Calculated results with some random noise added

When N replacing an O atom in monoclinic Ga2O3 is calculated with approximate HSE06, the transition level above valence band (+1/0) is 1.79 eV.
When substitutional boron on the aluminum sublattice next to beryllium in place of one aluminum atom in wurtzite AlN in P63mc is calculated with approximate HSE06 (remark: the host may rearrange around B_Al–Be_Al(+1)), the transition level above valence band (+1/0) is 0.53 eV.
When a Mg atom occupying a Hf site in monoclinic HfO2 is calculated with approximate HSE06 (remark: the host may rearrange around Mg_Hf(+1)), the +1/0 ionization level above the VBM is 0.1 eV.
We ran approximate HSE06 on P on Si's site next to Ti on Si's site in 4H-SiC and found that its transition level above valence band (+1/0) is 2.31 eV.